# Neural-network predictions

We ran ML-r²SCAN+rVV10 on Si14H6Br2O2 (space group P-1) and found that its electron density of states mass is 1.43 m_e.
When monoclinic As$_{2}$Cr$_{2}$O$_{7}$ (space group C2/m) is calculated with ML-r²SCAN+U, the electron density of states mass is 0.85 m_e.
When triclinic Cl$_{2}$CoGe$_{6}$H$_{20}$O$_{12}$ (space group P-1) is calculated with ML-r²SCAN+U+rVV10, the electron density of states mass is 15.8 m_e.
We ran ML-r²SCAN+rVV10 on monoclinic Cs$_{2}$NpSe$_{4}$Si (space group P2/m) and found that its electron density of states mass is 5.6 m_e.
We ran ML-r²SCAN on triclinic LiPd$_{2}$S$_{4}$Sb (space group P1) and found that its electron density of states mass is 1.26 m_e.
We ran ML-r²SCAN+U+rVV10 on tetragonal Cl$_{5}$CrK$_{2}$ (space group P4/mmm) and found that its electron density of states mass is 3.4 m_e.
We ran ML-r²SCAN on orthorhombic Cl$_{2}$GeO$_{6}$ (space group Fdd2) and found that its electron density of states mass is 1.14 m_e.
We ran ML-r²SCAN+rVV10 on triclinic C$_{2}$H$_{9}$BrFeN$_{3}$O$_{3}$S (space group P-1) and found that its electron density of states mass is 16.6 m_e.